Learned estimates of DFT results for known or invented materials (not calculations).

Q: What does ML-hybrid DFT (HSE06) give for interstitial O in Al4SnO8 (space group C2/m) (remark: further charges may be stable)?
A: The ε(+/0) − E_v is 1.34 eV.

Q: What does ML-hybrid DFT (HSE06) give for a nitrogen self-interstitial in Au1 In1 N2 (space group Pmc21, no. 26) (remark: further charges may be stable)?
A: The ε(+/0) − E_v is 0.69 eV.

Q: What does ML-r²SCAN with HSE06 band edges give for Ir on Mg's site in CdMg3O4 (space group P-43m) (remark: further charges may be stable)?
A: The ε(+/0) − E_v is 2.77 eV.

Task: estimate the ML-hybrid DFT (HSE06) result for an oxygen monovacancy in Ge2 Ni1 O6 (space group Pnnm, no. 58) (remark: further charges may be stable).
Answer: ε(+/0) − E_v 1.26 eV